According to ML-r²SCAN, Ge and Ca on each other's sites in Ca11Ge10 (I4/mmm) (charge: 0) has an energy to exchange two nearby atoms of 2.3 eV.
According to ML-r²SCAN, Y3AlSi6 (P-62m, No. 189) has an energy of formation of -0.5 eV/atom.
According to ML-r²SCAN+rVV10, IrSnGaS2 (Cm, No. 8) has a shear modulus of 56 GPa.
According to ML-r²SCAN+rVV10, the Cu2Ga3Be4AsSe11(101) surface (P-1, No. 2) (from the bulk band edges) has an ionization energy of 5.5 eV.
At the ML-r²SCAN level, the (101) surface of CaRhGe2 (Immm) shows a work function of 3.1 eV.
According to ML-r²SCAN, ZnPa2Si2 (P4/mbm, No. 127) has a predicted band gap of 0.0 eV.
According to ML-r²SCAN and r²SCAN+rVV10, Sr2Ge4Te5S5 (P63/m) has a static permittivity of 14.
At the ML-BEEF-vdW, on RPBE's structures level, the Au2Mg9Sr(110) surface (I41/amd, No. 141) shows an adsorption energy of OH by BEEF-vdW of -1.9 eV.
At the ML-r²SCAN level, Sc3RuZn2 (P4/mmm) shows a shear modulus of 54 GPa.
According to ML-r²SCAN, the ZnPd2Sc4(0001) surface (R-3m, No. 166) has a surface energy of 1.2 J/m2.
At the ML-r²SCAN+rVV10 level, La8GeSb3Te4 (C2/m, No. 12) shows a shear modulus of 32 GPa.
According to ML-HSE06 with spin–orbit coupling, the interface of ZnTe0.3125Se0.6875 with In0.125Al0.875As0.9375Sb0.0625, coherently strained to (110)-oriented Ge (remark: this method failed a lab check) has an electron barrier from the first layer into the second of -0.1 eV.